Estimates, from a fitted model

For each compound: ML-estimated bulk modulus K [GPa]; ML-estimated formation enthalpy [eV/atom]; ML-estimated Debye temperature θ_D [K]; ML-estimated total thermal conductivity [W/(m K)]
Mn3Al2(GeO4)3, 170 -2.4 607 3.92
Ti3Sn, 110 -0.38 297 8.5
K2CrSi2O8, 42 -2.6 380 2.39
HfMoF, 160 -1.5 310 11.8
MnS2N2O2 (C2/m), 27 -0.55 281 3.09
KCdZn2H7, 18 -0.06 277 1.71
Ta0.81Co0.9Rh0.1Sb, 150 -0.34 320 3.18
SFe2Al9, 110 -0.35 494 5.3
O6SSb2Zn, 35 -1.5 261 1.49
Hf5.25Mo1.75N8 (P-1), 270 -1.5 478 10.7
Ni2Mo3C0.56N0.44, 340 -0.16 497 10.4
Zn2TeO4, 56 -1.5 288 1.52
ScSn, 71 -0.75 308 23.8
K0.92Ti0.08Fe4Sb12, 80 -0.13 282 1.78
Pd2W, 250 -0.06 358 45.2
Mo2GeH4O10, 38 -1.6 350 1.95
Ta2ReS9, 32 -0.76 220 3.00
Ni(PO2)2 (P42/mbc), 66 -1.9 435 4.52
EuCr4P12, 110 -0.53 513 5.01
LiAg3(AlO3)2, 130 -1.9 399 4.66
Ni2Mo3C0.3Ge0.7, 270 -0.18 438 8.7
K2IrO3, 58 -1.4 271 2.55
YCu3B, 120 -0.26 353 30.0
Li2TaCdF9, 50 -3.1 314 1.38